ML estimates for known or invented materials:

When Hf2Mg2TiGeN3 (R3m) is calculated with ML-r²SCAN, the plasma frequency is 4.09 eV.
When AlBiNi₆ (Pcca, orthorhombic) is calculated with ML-r²SCAN, the plasma frequency is 2.59 eV.
When Al₇Mg₃Pd₄ (C2/m, monoclinic) is calculated with ML-r²SCAN, the plasma frequency is 4.92 eV.
When GeMn₂V (Fm3̄m, cubic) is calculated with ML-r²SCAN, the plasma frequency is 3.71 eV.